Ac6US12(10-11) surface (R-3), from the bulk band edges by ML-r2SCAN+rVV10 -> ionization potential (IP) 5.75 eV
In2TeSe (Cm) by ML-r2SCAN and r2SCAN+rVV10 -> electronic dielectric constant 8.5
amorphous Zn–Ga–W–O (22.3 at.% Zn, 18 at.% Ga, 2.6 at.% W and 57.1 at.% O) by ML-r2SCAN+rVV10 (remark: a learned potential made the glass) -> elastic modulus (E) 92 GPa
Hg0.125Zn0.875Se–GaAs heterointerface (substrate: AlP(110)) by ML-HSE06 + spin-orbit coupling (remark: this method failed a lab check) -> conduction band offset (second layer relative to the first layer) 0.18 eV
Pa2Sc6C7 (P-3) by ML-r²SCAN -> heat of formation -0.59 eV/atom
CsCdMoF6 (Imma) by ML-r2SCAN+U and HSE06 -> ε_s 7.5
a-SiO2/a-HfO2 interface with Ba–Sn oxide interlayer (cation ratio 50:50) by ML-r²SCAN (remark: a learned potential made the glass; this method failed a lab check; the HfO2 is largely crystalline) -> shift in threshold voltage -0.796 V
NaSmSe2 (R-3m), Mg substituting for Na by ML-r2SCAN+rVV10 with HSE06 band edges (remark: further charges may be stable; 4f levels left out) -> (+1/0) thermodynamic transition level above the valence band edge 2.51 eV
Sc6AgS5 (C2/m) by ML-r²SCAN -> Drude plasma frequency 2.67 eV
La0.5Bi0.5ScO3–NaSbO3 heterointerface (substrate: Sr0.5Pb0.5TiO3(001)) by an ML model of a dielectric-dependent hybrid + spin-orbit coupling (remark: this method failed a lab check) -> conduction band offset (second layer relative to the first layer) -2.18 eV
Pr3Ga5O12 (Ia-3d) by ML-r²SCAN -> m_e* 0.37 m_e
SrMg2Pd (Cmcm), Mg–Sr exchange defect, charge: 0 by ML-r²SCAN -> formation energy of a pair of neighbouring anti-site defects 1.30 eV
Ca3ZnCu3Ni4Pt5(20-1) surface (C2/m) by ML-r²SCAN -> E_vac − E_F 3.62 eV
bilayer CoSb2O3Br2 by ML-r2SCAN+rVV10 (remark: this method failed a lab check) -> work of separation W_sep 0.251 J/m^2
K2La6Nb2Rh3O24 (P42cm) by ML-r²SCAN -> predicted band-gap energy 0.12 eV
Mg2(CN2)I2 (C2/m) by ML-r2SCAN+rVV10 -> m_e* 0.68 m_e